Machine-learning estimates, not calculations

compound & theory & remark & work of separation [J/m²] \\
\hline
Pa$\bar{3}$ MgTe$_{2}$(110)/F$\bar{4}$3m TiNiSn(110) interface & ML-predicted r²SCAN+rVV10 & - & 2.09 \\
Cmcm Fe$_{3}$Al$_{2}$Si$_{4}$(021)/F$\bar{4}$3m AlP(110) interface & ML-predicted r²SCAN+rVV10 & this method failed a lab check: work of separation & 1.71 \\
Fd$\bar{3}$m YRh$_{2}$(111)/Fm$\bar{3}$m ThN(111) interface & ML-predicted r²SCAN+rVV10 & - & 3.03 \\
I-4 Cu2ZnSnS4(100) on I4/mmm Sr2ZnN2(001) & ML-predicted r²SCAN+rVV10 & - & 0.73 \\
I$\bar{4}$3m Pd$_{16}$S$_{7}$(110)/R$\bar{3}$m RbSmS$_{2}$(10$\bar{1}$4) interface & ML-predicted r²SCAN+rVV10 & this method failed a lab check: work of separation & 1.22 \\
Pm$\bar{3}$m ScAl$_{3}$(110)/P6/mmm VB$_{2}$(10$\bar{1}$1) interface & ML-predicted r²SCAN+rVV10 & - & 2.87 \\
Cmcm ZrTe$_{5}$(010)/Im$\bar{3}$m Ta(110) interface & ML-predicted r²SCAN+rVV10 & - & 1.88 \\
P6$_{3}$/mmc AuSn(10$\bar{1}$1)/Pm$\bar{3}$m SrHg(110) interface & ML-predicted r²SCAN+rVV10 & - & 1.75 \\
Fddd TiGe$_{2}$(010)/I4/mmm NbGa$_{3}$(101) interface & ML-predicted r²SCAN+rVV10 & - & 2.6 \\
Fm-3m SnF3(100) on P3121 Te(10-10) & ML-predicted r²SCAN+rVV10 & - & 0.21 \\
Fm$\bar{3}$m CrN(100)/Pnma SrSnO$_{3}$(010) interface & ML-predicted r²SCAN+rVV10 & - & 2.87 \\
Pbcm PbO(100) on R-3c IrF3(0001) & ML-predicted r²SCAN+rVV10 & - & 1.06 \\
Fm$\bar{3}$m Pt(100)/Pnma SrIn$_{2}$O$_{4}$(001) interface & ML-predicted r²SCAN+rVV10 & this method failed a lab check: work of separation & 1.91 \\
Fm-3m TiN(100) on Pm-3m HoMg(100) & ML-predicted r²SCAN+rVV10 & - & 1.99 \\
R$\bar{3}$m Bi$_{3}$Se$_{4}$(0001)/Fm$\bar{3}$m LiF(100) interface & ML-predicted r²SCAN+rVV10 & this method failed a lab check: work of separation & 0.17 \\
Pnma PdSi(111)/Fm$\bar{3}$m Ni(100) interface & ML-predicted r²SCAN+rVV10 & - & 4.66 \\
P4/mmm CuAu(001) on I4/mmm SnF4(001) & ML-predicted r²SCAN+rVV10 & this method failed a lab check: work of separation & 0.72 \\
Fd-3m MgAl2O4(100) on P4/nmm PbClF(001) & ML-predicted r²SCAN+rVV10 & - & 1.09 \\
Cmcm YGe3(010) on Pnnm FeP2(010) & ML-predicted r²SCAN+rVV10 & this method failed a lab check: work of separation & 2.19 \\
I4/mcm CuAl$_{2}$(211)/Cmcm TiSi$_{2}$(010) interface & ML-predicted r²SCAN+rVV10 & - & 2.86 \\
Pnma TiSi(001)/Cmc2$_{1}$ K$_{2}$S$_{3}$(100) interface & ML-predicted r²SCAN+rVV10 & this method failed a lab check: work of separation & 1.35 \\
I4/mcm Ni2B(110) on P-31m PbSb2O6(10-11) & ML-predicted r²SCAN+rVV10 & this method failed a lab check: work of separation & 2 \\
P$\bar{3}$m1 SiTe$_{2}$(0001)/Fm$\bar{3}$m SrSe(100) interface & ML-predicted r²SCAN+rVV10 & this method failed a lab check: work of separation & 0.33 \\
Pm$\bar{3}$m Pd$_{3}$Sn(111)/P4/mmm NbIr(101) interface & ML-predicted r²SCAN+rVV10 & - & 3.91 \\
P-62m TaN(10-11) on I4/mcm Ta2Si(211) & ML-predicted r²SCAN+rVV10 & - & 4.1 \\
P6$_{3}$/mmc Ru(10$\bar{1}$1)/P6$_{3}$/mmc Be(0001) interface & ML-predicted r²SCAN+rVV10 & - & 4.73 \\
R$\bar{3}$m PdCoO$_{2}$(01$\bar{1}$2)/P2$_{1}$2$_{1}$2$_{1}$ BaSiO$_{3}$(001) interface & ML-predicted r²SCAN+rVV10 & this method failed a lab check: work of separation & 0.76 \\
Ir(001) on BeO(11−20) (wurtzite structure) & ML-predicted r²SCAN+rVV10 & this method failed a lab check: a work of adhesion's change between two substrates & 1.09 \\
P4/mmm Ba2Nb5O9(001) on Pm-3m ScAl3(111) & ML-predicted r²SCAN+rVV10 & - & 1.43 \\
I4/mcm Ta$_{2}$Ni(211)/P6$_{3}$/mmc Ti$_{2}$GaN(0001) interface & ML-predicted r²SCAN+rVV10 & - & 5 \\
Im$\bar{3}$m Cr(100)/P4mm PbTiO$_{3}$(210) interface & ML-predicted r²SCAN+rVV10 & this method failed a lab check: work of separation & 2.53 \\
Pm$\bar{3}$m CoGa(110)/Fd$\bar{3}$m YNi$_{2}$(100) interface & ML-predicted r²SCAN+rVV10 & - & 3.19 \\